Sm16Ti3Pt3W2 (space group P3m1) was studied in ML-r2SCAN meta-GGA, where its longitudinal wave velocity equals 3.11 km/s.